Machine-learning estimates, not calculations

Ibam V6Si5(110) on P-3m1 Sb2Te(0001) by estimated r2SCAN+rVV10 -> W_sep 1.6 J/m^2
VH2(110) covered by Pd(100) by estimated r2SCAN+rVV10 -> W_sep 3.6 J/m^2
Fm-3m Au(111) on Pmn21 TaIrTe4(001) by estimated r2SCAN+rVV10 -> W_sep 0.8 J/m^2
film of Ca(111) on MoB(110) (α-MoB type) by estimated r2SCAN+rVV10 (remark: this method has passed no lab check, and failed one on pairs that react) -> W_sep 2.5 J/m^2
Im-3m Nb(100) on Fm-3m Co(110) by estimated r2SCAN+rVV10 -> W_sep 4.4 J/m^2
film of CuAu(101) on HfO2(001) (tetragonal zirconia structure) by estimated r2SCAN+rVV10 (remark: this method failed a lab check: a work of adhesion's change between two substrates) -> W_sep 0.8 J/m^2
Fm-3m Ca(100) on Pnma ThS2(100) by estimated r2SCAN+rVV10 (remark: this method failed a lab check: work of separation) -> W_sep 1.7 J/m^2
P63/mmc Ti2GaN(10-11) on P-6m2 LiPd(10-10) by estimated r2SCAN+rVV10 -> W_sep 2.8 J/m^2
CaIn2P2(0001) covered by AgCl(110) by estimated r2SCAN+rVV10 -> W_sep 1.2 J/m^2
PrB6(111) covered by Pd4S(100) by estimated r2SCAN+rVV10 -> W_sep 3.1 J/m^2
NaCl(100) covered by ZrGe(110) by estimated r2SCAN+rVV10 (remark: this method failed a lab check: work of separation) -> W_sep 0.4 J/m^2
R-3m YOF(0001) on C2/m Y2Si2O7(110) by estimated r2SCAN+rVV10 -> W_sep 1.3 J/m^2
LaZn(110) covered by HgPo(110) by estimated r2SCAN+rVV10 -> W_sep 2.1 J/m^2
film of Ag(001) on Ti2N(111) (anti-rutile type) by estimated r2SCAN+rVV10 (remark: this method has passed no lab check, and failed one on pairs that react) -> W_sep 2.3 J/m^2
CaCl2(010) covered by BaCu2Se2(001) by estimated r2SCAN+rVV10 -> W_sep 0.6 J/m^2
ZrW2(100) covered by Fe3Si(100) by estimated r2SCAN+rVV10 -> W_sep 5.4 J/m^2
V6Si5(011) covered by Sb(0001) by estimated r2SCAN+rVV10 -> W_sep 1.3 J/m^2
SnO2(100) covered by CuAl2(101) by estimated r2SCAN+rVV10 (remark: this method failed a lab check: work of separation) -> W_sep 2.7 J/m^2
P63/mmc Os(0001) on P42/mnm CrO2(110) by estimated r2SCAN+rVV10 -> W_sep 1.8 J/m^2
Ba2PCl(10-14) covered by HgIn(01-12) by estimated r2SCAN+rVV10 (remark: this method failed a lab check: work of separation) -> W_sep 0.9 J/m^2
NiSi2(111) covered by Zr2InN(10-10) by estimated r2SCAN+rVV10 -> W_sep 1.9 J/m^2
Pm-3m TmTl(111) on Pnma BeAl2O4(100) by estimated r2SCAN+rVV10 (remark: this method failed a lab check: work of separation) -> W_sep 2.5 J/m^2
W5Si3(100) covered by TiSe(10-10) by estimated r2SCAN+rVV10 -> W_sep 1.5 J/m^2
Cu3NbS4(110) covered by AlTi4N3(0001) by estimated r2SCAN+rVV10 (remark: this method failed a lab check: work of separation) -> W_sep 2.9 J/m^2
CuAl(001) covered by Ti3InN(111) by estimated r2SCAN+rVV10 -> W_sep 3.1 J/m^2
Pm-3n Nb3Pt(111) on Fm-3m SrO(100) by estimated r2SCAN+rVV10 (remark: this method failed a lab check: work of separation) -> W_sep 1.8 J/m^2
Cu2CdGeTe4(103) covered by Mo2C(101) by estimated r2SCAN+rVV10 (remark: this method failed a lab check: work of separation) -> W_sep 2.5 J/m^2
MgBe2N2(0001) covered by Ti3O(10-11) by estimated r2SCAN+rVV10 (remark: this method failed a lab check: work of separation) -> W_sep 1.9 J/m^2
ZrCoBi(110) covered by SnO2(110) by estimated r2SCAN+rVV10 -> W_sep 2 J/m^2
Al(111) covered by V2GaC(0001) by estimated r2SCAN+rVV10 -> W_sep 5.1 J/m^2
KAlF4(001) covered by K2PtCl6(100) by estimated r2SCAN+rVV10 -> W_sep 0.2 J/m^2
Ti2InN(0001) covered by LuRh2(110) by estimated r2SCAN+rVV10 -> W_sep 4.8 J/m^2